Values estimated by a neural network for materials that may not exist (not first-principles results):

compound	space group	method	result
MgFeIr	#63	ML-r²SCAN	Im ε_inter at ħω = 0.5 eV 37.7
MgAs12Al3	P4/mmm	ML-r²SCAN	−Re(ε)/Im(ε) at a wavelength of 633 nm 0.02
LaLi	#225	ML-r2SCAN+rVV10	bare Drude plasma energy 3.68 eV
LiSrGdS3	Cmcm	ML-r2SCAN shifted to the HSE06 gap	estimated energy difference ΔE (absorption onset minus band gap) 0.502 eV